Compound & Symmetry & Theory & Bulk resistivity at room temperature [uOhm cm] \\
\hline
HfUBi$_{2}$ & P2$_{1}$/m & ML-r²SCAN & 58 \\